Machine-learning estimates, not calculations

{"compound": "hexagonal V2AlC (0001) covered by tetragonal Pd4S (001)", "method": "estimated r²SCAN+rVV10", "ideal work of separation (W_sep) [J/m2]": 4.99}
{"compound": "orthorhombic NbB (111) covered by orthorhombic Ru2Si (001)", "method": "estimated r²SCAN+rVV10", "ideal work of separation (W_sep) [J/m2]": 4.57}